# Properties predicted by machine learning for known or invented materials (not first-principles results)

compound & space group & system & method & remark & result \\
\hline
LaGa$_{0.25}$In$_{0.75}$O$_3$/KTa$_{0.25}$Sb$_{0.75}$O$_3$ heterojunction, (001) orientation, at the in-plane lattice constant of PbSn$_{0.5}$Ti$_{0.5}$O$_3$ & - & - & an ML model of a dielectric-dependent hybrid + SOC & this method failed a lab check & barrier height for holes going from LaGa$_{0.25}$In$_{0.75}$O$_3$ to KTa$_{0.25}$Sb$_{0.75}$O$_3$ 0.64 eV \\
Ba$_2$CuUO$_6$ & I4/mmm & - & ML-r2SCAN+U & - & mean linear CTE at room temperature 11.8 ppm/K \\
stack with a mixed oxide of polonium (75%) and mercury (25%) between amorphous SiO$_2$ and amorphous HfO$_2$ & - & - & ML-r²SCAN & a learned potential made the glass; this method failed a lab check; the HfO2 is largely crystalline & threshold voltage shift -0.822 V \\
amorphous Si0.8Ba0.2O1.8 on InP & - & - & ML-r2SCAN with hybrid band edges & a learned potential made the glass; this method failed a lab check & electron barrier height 3.63 eV \\
InAs$_{0.4375}$P$_{0.5625}$/In$_{0.1875}$Al$_{0.0625}$Ga$_{0.75}$Sb heterojunction, (001) orientation, at the in-plane lattice constant of GaP$_{0.0625}$Sb$_{0.9375}$ & - & - & ML-HSE06 + SOC & this method failed a lab check & barrier height for electrons going from InAs$_{0.4375}$P$_{0.5625}$ to In$_{0.1875}$Al$_{0.0625}$Ga$_{0.75}$Sb 0.63 eV \\
Nd$_2$PdPb & Pnma & - & ML-GGA-PBEsol & - & electrical resistivity at 300 K 141 μΩ cm \\
Zn2TeSe & P-4m2 & Al on Zn's site & ML-r2SCAN+rVV10 with HSE06 band edges & further charges may be stable & donor level (0/1+) above E$_v$ 1.96 eV \\
amorphous Fe94Te4Hf2 oxide & - & - & ML-r²SCAN & a learned potential made the glass & static dielectric constant 15.7 \\
BaCeAg$_2$Sb$_2$ & P$\bar{3}$m1 & - & ML-r2SCAN+rVV10 & - & predicted bandgap 0.00 eV \\
Ba$_{0.5}$Ca$_{0.5}$SnO$_3$/Ba$_{0.5}$Ca$_{0.5}$Zr$_{0.75}$Ge$_{0.25}$O$_3$ heterojunction, (001) orientation, at the in-plane lattice constant of Ba$_{0.5}$Sr$_{0.5}$Zr$_{0.75}$Hf$_{0.25}$O$_3$ & - & - & an ML model of a dielectric-dependent hybrid + SOC & this method failed a lab check & barrier height for electrons going from Ba$_{0.5}$Ca$_{0.5}$SnO$_3$ to Ba$_{0.5}$Ca$_{0.5}$Zr$_{0.75}$Ge$_{0.25}$O$_3$ 2.26 eV \\
BaBi$_4$Ti$_4$O$_{15}$ & P1 & - & ML-r²SCAN & - & mean linear CTE at room temperature 9.7 ppm/K \\
NbRh$_3$ contact to Cd$_2$SeTe (001) & - & - & ML-r²SCAN & - & interface energy E$_{int}$ 0.99 J/m2 \\
Si$_5$As$_2$Pd$_{16}$Au & P$\bar{4}$2$_1$m & (001) facet & ML-RPBE & - & RPBE adsorption energy of C 3.45 eV \\
In$_{0.3125}$Ga$_{0.6875}$As$_{0.1875}$Sb$_{0.8125}$/In$_{0.0625}$Al$_{0.9375}$As$_{0.3125}$Sb$_{0.6875}$ heterojunction, (001) orientation, at the in-plane lattice constant of In$_{0.5}$Ga$_{0.5}$Sb & - & - & ML-HSE06 + SOC & this method failed a lab check & barrier height for electrons going from In$_{0.3125}$Ga$_{0.6875}$As$_{0.1875}$Sb$_{0.8125}$ to In$_{0.0625}$Al$_{0.9375}$As$_{0.3125}$Sb$_{0.6875}$ 0.68 eV \\
CoAsP & P21/c & interstitial P, in the growth that favours it most & ML-r2SCAN with HSE06 band edges & further charges may be stable & E$_{form}$ (E$_F$ at midgap) 3.76 eV \\
Co$_3$NiAsP$_3$ & R$\bar{3}$m & - & ML-r²SCAN & - & predicted bandgap 0.00 eV \\
ZrNi$_3$ contact to Ge (001) & - & - & ML-r2SCAN with HSE06 band edges & this method failed a lab check & electron barrier height 0.43 eV \\
BiGaTeO$_6$ & P321 & - & ML-HSE & without LO-TO splitting & highest Γ-point phonon frequency 743 1/cm \\
tetragonal ThOTe (001) on trigonal SnSe$_2$ (0001) & - & - & ML-r2SCAN+rVV10 & this method failed a lab check & W$_{sep}$ 0.26 J/m2 \\
Pr$_2$WN$_4$ & Fddd & - & ML-r²SCAN & - & B$_0$ 123 GPa \\
Sc$_3$O$_3$N & R$\bar{3}$m & (01$\bar{1}$2) facet & ML-r²SCAN & - & ionization potential (IP) 4.57 eV \\
C2IrPtN4 & Amm2 & - & ML-r²SCAN & - & B$_0$ 115 GPa \\
amorphous Zr0.7Si0.3O2 on InGaAs2 & - & - & ML-r2SCAN with hybrid band edges & a learned potential made the glass; this method failed a lab check & electron barrier height 2.84 eV \\
R-3 MgPSe3(0001) on Pm-3m BaSnO3(100) & - & - & ML-r2SCAN+rVV10 with HSE06 band edges & - & barrier height for holes going from MgPSe$_3$ to BaSnO$_3$ -0.29 eV \\